| crystal | space group | method | conduction band spin-splitting energy [meV] |
|---|---|---|---|
| Fr2LiRh3F12 | R-3m | ML-r2SCAN + SOC | 0.0 |
| KRb10Li2Ga3F20 | Cmmm | ML-r2SCAN + SOC | 0.0 |
| triclinic C3H8ON2 | P1 | ML-r2SCAN + SOC | 0.0 |
| orthorhombic AlInCaSe4 | Cmcm | ML-r2SCAN + SOC | 0.0 |